Estimates from a network trained on simulations for real and hypothetical materials (not simulated directly)

We ran ML-r2SCAN+rVV10 with HSE06 band edges on CaMg₂Sb₂(0001) deposited on hexagonal MoS₂(0001) and found that its valence offset (film less substrate) is 1.32 eV.
We ran ML-r2SCAN+rVV10 with HSE06 band edges on ZnAs(010) deposited on GeSb₂Te₄(0001) and found that its valence offset (film less substrate) is 0.01 eV.
We ran ML-r2SCAN+rVV10 with HSE06 band edges on Cu₂O(110) deposited on Ge(110) and found that its valence offset (film less substrate) is -1.09 eV.
We ran ML-r2SCAN+rVV10 with HSE06 band edges on Cu₂CdSnS₄(001) deposited on TiO₂(100) [P4₂/mnm] and found that its valence offset (film less substrate) is 2.59 eV.
We ran ML-r2SCAN+rVV10 with HSE06 band edges on Pna21 ZnSiN2(010) on P2/c ScNbO4(010) and found that its valence offset (film less substrate) is 1.65 eV.
We ran ML-r2SCAN+rVV10 with HSE06 band edges on Li₃P(0001) deposited on cubic GaN(110) and found that its valence offset (film less substrate) is 1.39 eV.
We ran ML-r2SCAN+rVV10 with HSE06 band edges on SrMg₂Sb₂(0001) deposited on InGaAs₂(100) [zincblende (110)] and found that its valence offset (film less substrate) is -0.02 eV.
When ScF₃(100) deposited on In₂O₃(100), coincidence cell 2 is calculated with ML-r2SCAN+rVV10 with HSE06 band edges, the valence offset (film less substrate) is -3.03 eV.